compound	symmetry	case	theory	remark	acceptor ionization energy (0/-) [eV]
CaZn(CO3)2	R-3	Li on Zn's site	ML-r²SCAN with HSE06 band edges	further charges may be stable	1.40
Si	Cmcm	substitutional aluminum	ML-r²SCAN with HSE06 band edges	further charges may be stable	0.02
CaMg(O<sub>2</sub>)<sub>2</sub>	R-3	antisite oxygen on the calcium sublattice	ML-r²SCAN with HSE06 band edges	further charges may be stable	2.38
ZnGeSbAs	Cc	vacant arsenic site	ML-r²SCAN+rVV10 with HSE06 band edges	further charges may be stable	0.12
CaS	P3221	Ca vacancy	ML-r²SCAN+rVV10 with HSE06 band edges	further charges may be stable	0.75
Mg<sub>3</sub>Bi<sub>2</sub>	I-42d	silicon replacing bismuth	ML-r²SCAN with HSE06 band edges	further charges may be stable	0.00
wurtz-stannite Cu<sub>2</sub>ZnSiS<sub>4</sub>	-	aluminum replacing silicon	ML-hybrid DFT (HSE06)	further charges may be stable	0.11
Ba(SCAs)<sub>2</sub>	C2/c	antisite arsenic on the sulfur sublattice	ML-r²SCAN with HSE06 band edges	further charges may be stable	1.54
Bi2(SeO3)3	P21/c	N on O's site	ML-hybrid DFT (HSE06)	further charges may be stable	1.52
Sr<sub>2</sub>Al<sub>2</sub>Hf<sub>2</sub>O<sub>9</sub>	Pm	niobium replacing hafnium	ML-hybrid DFT (HSE06)	further charges may be stable	4.85
SrCuSF	P4/nmm	interstitial F	ML-hybrid DFT (HSE06)	further charges may be stable	0.38
GeSi	F-43m	aluminum replacing silicon	ML-DD-RSH-CAM	further charges may be stable	0.02
Cu2Ga2TeS3	C2	Fe on Ga's site	ML-r²SCAN with HSE06 band edges	further charges may be stable	0.81
Cu<sub>2</sub>CdGeS<sub>4</sub>	Pmn2<sub>1</sub>	magnesium replacing cadmium	ML-r²SCAN with HSE06 band edges	further charges may be stable	1.95
CuYO<sub>2</sub>	P6<sub>3</sub>/mmc	oxygen interstitial	ML-hybrid DFT (HSE06)	further charges may be stable	1.65
Cu2CdGeSe4	I-42m	In on Cd's site	ML-hybrid DFT (HSE06)	further charges may be stable	1.11
Ba2SiSe4	P21/m	Cl on Se's site	ML-hybrid DFT (HSE06)	further charges may be stable	2.11
CdSiP<sub>2</sub>	I-42d	manganese replacing silicon	ML-r²SCAN with HSE06 band edges	further charges may be stable	0.81
NaCdSb	P4/nmm	antisite cadmium on the sodium sublattice	ML-r²SCAN+rVV10 with HSE06 band edges	further charges may be stable	0.33
IrO<sub>2</sub>	P2<sub>1</sub>/c	terbium replacing iridium	ML-hybrid DFT (HSE06)	further charges may be stable; 4f levels left out	0.43
Bi<sub>2</sub>S<sub>6</sub>O<sub>21</sub>	P-1	nitrogen replacing bismuth	ML-r²SCAN+rVV10 with HSE06 band edges	further charges may be stable	2.44
Li<sub>2</sub>Cd<sub>2</sub>O<sub>3</sub>	C2/m	vacant lithium site	ML-DD-RSH-CAM	further charges may be stable	1.45
CuBTeS	Cc	nitrogen replacing tellurium	ML-hybrid DFT (HSE06)	further charges may be stable	0.00
Ag3TaTe4	P-43m	Ta on Ag's site	ML-hybrid DFT (HSE06)	further charges may be stable	1.67